Machine-learning estimates, not calculations

| crystal | theory | remark | interfacial work of separation [J m-2] |
|---|---|---|---|
| cubic LaTe(100)/L21 Co2MnSn(100) junction | ML-estimated r2SCAN+rVV10 | - | 2.3 |
| B2 HoHg(110)/hexagonal NbSe2(0001) junction | ML-estimated r2SCAN+rVV10 | - | 2 |
| cubic Cs2SnCl6(100)/cubic SrCl2(110) junction | ML-estimated r2SCAN+rVV10 | - | 0.2 |
| Fm-3m Au(100) on I4/mmm TiAl3(101) | ML-estimated r2SCAN+rVV10 | - | 3.3 |
| rhombohedral KNdS2(0001)/cubic Xe(111) junction | ML-estimated r2SCAN+rVV10 | - | 0.1 |
| hexagonal LaZn5(0001)/rhombohedral Ge4As2Te7(0001) junction | ML-estimated r2SCAN+rVV10 | this method failed a lab check: work of separation | 1.1 |
| rhombohedral Ca2Pt3O8(0001)/cubic MgRh2O4(111) junction | ML-estimated r2SCAN+rVV10 | - | 2.5 |
| hexagonal Hf(10-11)/hexagonal Mg(10-11) junction | ML-estimated r2SCAN+rVV10 | - | 2.8 |
| orthorhombic PtGe2(110)/orthorhombic MoGe2(100) junction | ML-estimated r2SCAN+rVV10 | - | 2.2 |
| cubic CoSi(100)/cubic CaS(100) junction | ML-estimated r2SCAN+rVV10 | this method failed a lab check: work of separation | 0.8 |
| Pu2C3-type Y2C3(100)/NaCl-type ErAs(100) junction | ML-estimated r2SCAN+rVV10 | - | 1.5 |
| L21 Co2MnSn(110)/hexagonal Mo2GaC(10-10) junction | ML-estimated r2SCAN+rVV10 | - | 2.7 |
| PbWO4(101) (scheelite structure)–Rh(111) interface | ML-estimated r2SCAN+rVV10 | this method failed a lab check: a work of adhesion's change between two substrates | 0.8 |
| ReB2(11−20) (rhenium diboride structure)–W(110) interface | ML-estimated r2SCAN+rVV10 | this method has passed no lab check, and failed one on pairs that react | 5.8 |
| cubic Laves phase YPt2(110)/orthorhombic CaTiO3(001) junction | ML-estimated r2SCAN+rVV10 | this method failed a lab check: work of separation | 1.7 |
| rutile-type IrO2(100)/cubic KHgF3(110) junction | ML-estimated r2SCAN+rVV10 | this method failed a lab check: work of separation | 1.8 |